Estimated by a model fitted to DFT

Calculations on YPt3 (111) [Pm-3m]/Re (0001) [P6_3/mmc] with estimated r²SCAN+rVV10 yield a work of separation of 3.93 J/m².

With estimated r²SCAN+rVV10, we obtain for SrRuO3 (010) [Pnma]/SrTl (110) [Pm-3m] a work of separation of 2.2 J/m².

With estimated r²SCAN+rVV10, we obtain for PrHg (100) [Pm-3m]/Cr3C2 (100) [Pnma] a work of separation of 3.54 J/m².

Calculations on YZn (100) [Pm-3m]/TiRu (100) [Pm-3m] with estimated r²SCAN+rVV10 yield a work of separation of 4.23 J/m².

Calculations on Nb3Sn (110) [Pm-3n]/MgCN2 (11-20) [R-3m] with estimated r²SCAN+rVV10 (remark: this method failed a lab check: work of separation) yield a work of separation of 1.39 J/m².

With estimated r²SCAN+rVV10, we obtain for NaMgF3 (010) [Pnma]/TbN (100) [Fm-3m] a work of separation of 0.89 J/m².

Calculations on Bi2Ir2O7 (111) [Fd-3m]/PdCoO2 (0001) [R-3m] with estimated r²SCAN+rVV10 yield a work of separation of 3.26 J/m².

With estimated r²SCAN+rVV10, we obtain for the interface between TiN (001) and N-terminated Ti3AlN (001) (remark: this method has passed no lab check, and failed one on pairs that react) a work of separation of 2.65 J/m².

Calculations on the interface between Bi (0001) and TiO2-terminated SrTiO3 (001) with estimated r²SCAN+rVV10 (remark: this method failed a lab check: a work of adhesion's change between two substrates) yield a work of separation of 0.41 J/m².

With estimated r²SCAN+rVV10, we obtain for FeAl3Si2 (100) [Pbcn]/SiSe2 (100) [Ibam] (remark: this method failed a lab check: work of separation) a work of separation of 0.44 J/m².

Calculations on Au (100) [Fm-3m]/Nd2O2Se (0001) [P-3m1] with estimated r²SCAN+rVV10 (remark: this method failed a lab check: work of separation) yield a work of separation of 1 J/m².

With estimated r²SCAN+rVV10, we obtain for Pt2Si (101) [I4/mmm]/ZnSe (111)A [F-43m] (remark: this method failed a lab check: work of separation) a work of separation of 1.25 J/m².

Calculations on Cmcm ZrSi2(001) on F-43m BN(110) with estimated r²SCAN+rVV10 (remark: this method failed a lab check: work of separation) yield a work of separation of 1.28 J/m².

With estimated r²SCAN+rVV10, we obtain for ZrNi3 (0001) [P6_3/mmc]/InSbS3 (001) [Pnma] (remark: this method failed a lab check: work of separation) a work of separation of 2.28 J/m².

Calculations on Pnma Ca2Si(100) on P63/mmc Al5C3N(0001) with estimated r²SCAN+rVV10 yield a work of separation of 0.74 J/m².

With estimated r²SCAN+rVV10, we obtain for CrB4 (100) [Pnnm]/Sr2ZnN2 (001) [I4/mmm] (remark: this method failed a lab check: work of separation) a work of separation of 2.59 J/m².

With estimated r²SCAN+rVV10, we obtain for Ru (0001) [P6_3/mmc]/FeAl6 (001) [Cmcm] a work of separation of 4.6 J/m².

Calculations on P6/mmm HfB2(11-20) on I4/mmm Sr4P2O(110) with estimated r²SCAN+rVV10 (remark: this method failed a lab check: work of separation) yield a work of separation of 1.45 J/m².

Calculations on Lu2O3 (100) [Ia-3]/MgS (100) [Fm-3m] with estimated r²SCAN+rVV10 yield a work of separation of 0.95 J/m².

With estimated r²SCAN+rVV10, we obtain for Fddd TiGe2(111) on Fm-3m LaTe(100) a work of separation of 1.31 J/m².

With estimated r²SCAN+rVV10, we obtain for I4/m Ti4O5(100) on P-4m2 InGaSb2(001) [zincblende (100)] (remark: this method failed a lab check: work of separation) a work of separation of 1.61 J/m².

Calculations on CuAu(101) on N-ended Ta2N(−12−11) (ε-Fe2N structure) with estimated r²SCAN+rVV10 (remark: this method has passed no lab check, and failed one on pairs that react) yield a work of separation of 2.66 J/m².

With estimated r²SCAN+rVV10, we obtain for YB6 (111) [Pm-3m]/BaF2 (111) [Fm-3m] (remark: this method failed a lab check: work of separation) a work of separation of 0.72 J/m².

With estimated r²SCAN+rVV10, we obtain for ScGe2 (021) [Cmcm]/Nb5B6 (010) [Cmmm] a work of separation of 3.89 J/m².